Estimates, from a fitted model

Columns: ML-estimated Debye temperature Θ_D [K]; ML-estimated volume modulus [GPa]
Mg2GaAgS4 300, 63
YRu4Si2 400, 209
V0.94Ru1.06 400, 250
DyRhB3 500, 191
EuGe2Fe2 290, 69
Li2MnH2OF5 400, 43.7
Cu6VNbS8 290, 47.7
CeTmBr6 150, 22.1
Hf2Ni0.83Co0.17 190, 124
MoSeO 320, 68
TaPtP 300, 244
Cs2DyO3 210, 53
MgCo2Ge 480, 158
GdIn3B4S12 270, 48.5
Hf2Co 210, 115
Fe5AsB2 490, 181
CaHg2As2 190, 54
Tm2Pt17 250, 237
CdBi 120, 34.9
Ir5Rh 420, 333
CrZn2Sn 260, 79
NiS1.86Se0.14 410, 89
NiRu3As8 410, 148
P2Pt4Yb 210, 183